Estimated by a model fitted to DFT

film of hexagonal Ru(0001) on monoclinic Sc2Si2O7(010) by ML-estimated r2SCAN+rVV10 (remark: this method failed a lab check: work of separation) → work of separation per unit area 1.13 J/m²
film of tetragonal BaNb4O6(001) on cubic SiC2N4(100) by ML-estimated r2SCAN+rVV10 (remark: this method failed a lab check: work of separation) → work of separation per unit area 1.33 J/m²
film of hexagonal Zn(0001) on rutile RuO2(100) by ML-estimated r2SCAN+rVV10 → work of separation per unit area 1.7 J/m²
P6/mmm YCu5(11-21) on R-3m RbTbSe2(0001) by ML-estimated r2SCAN+rVV10 (remark: this method failed a lab check: work of separation) → work of separation per unit area 0.48 J/m²
Pt(001) on LiGaO2(100) (β-NaFeO2 structure) by ML-estimated r2SCAN+rVV10 (remark: this method failed a lab check: a work of adhesion's change between two substrates) → interface separation energy 1.95 J/m²
P42/n Zr3Ge(100) on F-43m AlP(100) by ML-estimated r2SCAN+rVV10 (remark: this method failed a lab check: work of separation) → work of separation per unit area 3.4 J/m²
film of cubic Na2S(111) on antifluorite K2S(111) by ML-estimated r2SCAN+rVV10 → work of separation per unit area 0.28 J/m²
film of β′-TaRu(101) on fcc Rh(111) by ML-estimated r2SCAN+rVV10 → work of separation per unit area 5.86 J/m²
Pmmn Ag3Sn(001) on P21/c Bi2O3(010) by ML-estimated r2SCAN+rVV10 (remark: this method failed a lab check: work of separation) → work of separation per unit area 0.49 J/m²
film of C15 YPt2(110) on cubic SiC2N4(110) by ML-estimated r2SCAN+rVV10 (remark: this method failed a lab check: work of separation) → work of separation per unit area 1.28 J/m²
film of cubic ZnSe2(110) on tetragonal HgCdTe2(100) [zincblende (110)] by ML-estimated r2SCAN+rVV10 → work of separation per unit area 0.79 J/m²
film of orthorhombic Pd3S(001) on cubic AgBr(111) by ML-estimated r2SCAN+rVV10 (remark: this method failed a lab check: work of separation) → work of separation per unit area 1.37 J/m²
Ni(111) on Na2O(111) (antifluorite structure) by ML-estimated r2SCAN+rVV10 (remark: this method failed a lab check: a work of adhesion's change between two substrates) → interface separation energy 0.64 J/m²
film of kesterite Cu2ZnSnS4(001) on monoclinic ZnAs2(100) by ML-estimated r2SCAN+rVV10 → work of separation per unit area 0.9 J/m²
film of hcp Lu(0001) on cubic Fe3O4(111) by ML-estimated r2SCAN+rVV10 → work of separation per unit area 3.57 J/m²
film of cubic SrCl2(111) on trigonal La2O2Se(0001) by ML-estimated r2SCAN+rVV10 → work of separation per unit area 0.28 J/m²
film of rock-salt ThSe(100) on cubic TiC(100) by ML-estimated r2SCAN+rVV10 → work of separation per unit area 1.67 J/m²
film of TiSi2(111) (Fddd) on cubic Fe(110) by ML-estimated r2SCAN+rVV10 → work of separation per unit area 3.86 J/m²
P63/mcm Hf5Ge3(0001) on Fm-3m Ac(111) by ML-estimated r2SCAN+rVV10 → work of separation per unit area 2.21 J/m²
Al(001) on Ni2Si(101) (Co2Si structure) by ML-estimated r2SCAN+rVV10 (remark: this method has passed no lab check, and failed one on pairs that react) → interface separation energy 3.19 J/m²
Pm-3m KMgF3(100) on P-4m2 Si3Ge(110) [diamond structure (100)] by ML-estimated r2SCAN+rVV10 → work of separation per unit area 0.52 J/m²
NiAl(110) on LiYF4(101) (scheelite structure) by ML-estimated r2SCAN+rVV10 (remark: this method failed a lab check: a work of adhesion's change between two substrates) → interface separation energy 0.47 J/m²
film of CrB-type TaB(010) on monoclinic Sc2Si2O7(110) by ML-estimated r2SCAN+rVV10 (remark: this method failed a lab check: work of separation) → work of separation per unit area 2.52 J/m²
film of orthorhombic BaMgF4(010) on cubic NaCl(110) by ML-estimated r2SCAN+rVV10 → work of separation per unit area 0.6 J/m²